{"compound": "AgMg(110) on PdCoO2(01−12) (delafossite structure)", "method": "ML-r²SCAN+rVV10", "remark": "this method failed a lab check", "work of separation [J/m²]": 2.25}
{"compound": "film of Ag(001) on RuO2(110)", "method": "ML-r²SCAN+rVV10", "remark": "this method failed a lab check", "work of separation [J/m²]": 1.51}